formula, space group, functional, mdh* [mₑ]
monoclinic LiLaCl4, C2/m, ML-r2SCAN+rVV10, 4
Mn4H4Cl6Al2N2, P21/c, ML-r2SCAN+rVV10, 10
monoclinic BaK2P4O12, P21, ML-DFT (r2SCAN), 13
Li3BiSe3, P-1, ML-DFT (r2SCAN), 2.5
monoclinic Hg3Li4Na2Br12, Pm, ML-r2SCAN+rVV10, 3.6
hexagonal GaMnAc3S7, P63, ML-DFT (r2SCAN), 5
orthorhombic Au3V3TiZr4Hf3O25, Imm2, ML-DFT (r2SCAN), 6
trigonal Pb2TeI2, P-3m1, ML-r2SCAN+rVV10, 0.8
orthorhombic InCuLa2Se4, Cmcm, ML-r2SCAN+rVV10, 1.3
Y2NI3, C2/m, ML-r2SCAN+rVV10, 2.0
tetragonal ReCs2Cl4F2, I4/mmm, ML-r2SCAN+rVV10, 6
orthorhombic La3AsS7, Cmmm, ML-DFT (r2SCAN), 2.7